Calculated results with some random noise added

formula & symmetry & system & theory & remark & result \\
\hline
4H-SiC & - & F_C-Mg_Si complex & approximate HSE06 & at or just beyond a band edge in HSE06 & ε(+2/+1) measured down from the conduction band edge 2.9 eV \\
LaAlO3 & R-3c & migration of interstitial Sb, rhombohedral, charge +3 & approximate r2SCAN & - & hopping barrier for long-range diffusion (in all three dimensions) 1.62 eV \\
wurtzite AlN & P63mc & Mg_Al-H_i pair & approximate HSE06 & - & binding energy for Mg_Al(0) + H_i(+1) → Mg_Al–H_i(+1) 0.49 eV \\
α-Al2O3 & - & C on the Al sublattice as a nearest neighbour of a vacancy on the Al sublattice & approximate HSE06 & v_Al can rearrange into a lower defect & association energy for C_Al(+1) + v_Al(0) → C_Al–v_Al(+1) 1.67 eV \\
bixbyite In2O3 & - & Ga_In-N_O complex & approximate HSE06 & the host may rearrange around Ga_In–N_O(+4) & binding energy (positive if they attract) (Ga_In(0) + N_O(+4) → Ga_In–N_O(+4)) 0.87 eV \\
C & Fd-3m & As_C-O_C pair & approximate HSE06 & As_C–O_C(0) has rearranged away from the named sites & transition level above valence band (+1/0) 2.25 eV \\
monoclinic HfO2 & P21/c & La occupying one Hf site as a nearest neighbour of Li at an interstitial site & approximate HSE06 & some electrons of La_Hf–Li_i(-2) may be the host's own; some electrons of Li_i(-1) may be the host's own & stabilization energy of the pair in La_Hf(-1) + Li_i(-1) → La_Hf–Li_i(-2) 0.28 eV \\
wurtzite ZnO & - & Mg on Zn's site next to a vacancy of Zn & approximate HSE06 & - & pair binding energy at total charge -1 0.32 eV \\
HfZrO4 & Pc & Ta on the Hf sublattice next to Y occupying one Zr site, an ordered alloy & approximate HSE06 & - & energy of the +1/0 transition above the valence band top -0.09 eV \\
α-quartz SiO2 & P3221 & Al_Si-F_O pair & approximate HSE06 & - & 0/-2 ionization level above the VBM 6.04 eV \\
β-Ga2O3 & - & Li on Ga's site next to Sn on Ga's site & approximate HSE06 & - & position of the 0/-1 level above the VBM 1.22 eV \\
β-Si3N4 & P63/m & C_Si-V_Si pair & approximate HSE06 & the host may rearrange around C_Si–v_Si(-2); C_Si–v_Si(-4) may not be converged; C_Si–v_Si can rearrange into a lower defect & ε(-2/-4) referenced to the valence band edge 3.31 eV \\
monoclinic ZrO2 & P21/c & vacancy of O next to a vacancy of O & approximate HSE06 & - & +4/+3 thermodynamic level (from VBM) 2.89 eV \\
cubic CdTe & - & Ag occupying one Cd site in the first coordination shell of As substituting for Te & approximate HSE06 & the host may rearrange around Ag_Cd–As_Te(0) & thermodynamic 0/-1 level above the valence band 0.17 eV \\
anatase TiO2 & - & Sn substituting Ti and migrating via a Ti vacancy in the -4 charge state & approximate r2SCAN & The r2SCAN search in 96 sites also met a path whose top is at only about 2.1 eV & hopping barrier for long-range diffusion (in all three dimensions) 2.57 eV \\
zinc-blende GaAs & F-43m & substitutional Zn on the Ga site directly beside a vacant As site & approximate HSE06 & the host may rearrange around Zn_Ga–v_As(-2) & transition level above valence band (0/-2) 0.78 eV \\
hafnon (HfSiO4) & - & F substituting for O paired with P at a Si site & approximate HSE06 & the host may rearrange around F_O(-1); some electrons of P_Si(-3) may be the host's own & defect-pair binding energy for F_O(-1) + P_Si(-3) → F_O–P_Si(-4) 1.31 eV \\
InGaZnO4 & P2/m & W_In-V_In complex, an ordered alloy & approximate HSE06 & W_In(+3) may not be converged & binding energy (positive if they attract) (W_In(+3) + v_In(-2) → W_In–v_In(+1)) 3.06 eV \\
wurtzite GaN & P63mc & S at a site normally held by N with an extra N atom between lattice sites as its nearest neighbour & approximate HSE06 & the host may rearrange around S_N–N_i(+2) & energy released by the reaction S_N(+1) + N_i(+1) → S_N–N_i(+2) -1.35 eV \\
rhombohedral YOF & - & Mg(Y) diffusing via V(Y) with charge -4 & approximate r2SCAN & 1 of the search's elastic bands or relaxations gave no result, which could hide a lower path; The guest and the vacancy have formal charges of one sign, so they may repel, and be kept together only by the definition & diffusion barrier (within the (0 0 1) plane) 2.54 eV \\
In0.5Ga0.5As, with In and Ga in alternate (001) planes (the real alloy is mostly random) & - & Sn_In-V_Ga pair & approximate HSE06 & Sn_In–v_Ga can rearrange into a lower defect; v_Ga can rearrange into a lower defect & binding energy (positive if they attract) (between neutral defects) 1.25 eV \\
diamond cubic Si & Fd-3m & 1NN complex of Pt substituting for Si with substitutional Sb on the Si site & approximate HSE06 & at or just beyond a band edge in HSE06 & thermodynamic charge transition level (+2/+1) from the valence band 0.41 eV \\
zinc-blende GaSb & - & Be at a site normally held by Ga next to Ga substituting for Sb & approximate HSE06 & Ga_Sb(0) may not be converged & binding energy, neutral complex from neutral partners 0.72 eV \\
bulk hexagonal BN & - & Al_B substitutional defect adjacent to the N_B substitutional defect & approximate HSE06 & - & location of ε(+1/0) above the valence band edge 2.31 eV \\
rock-salt MgO & - & titanium atom occupying a magnesium site paired with a hydrogen atom at an interstitial site & approximate HSE06 & - & E(+2/+1) − E_VBM 3.76 eV \\
La2O3 & P-3m1 & Si interstitial in charge state 0, hexagonal & approximate r2SCAN & - & migration energy (within the (0 0 1) plane) 1.2 eV \\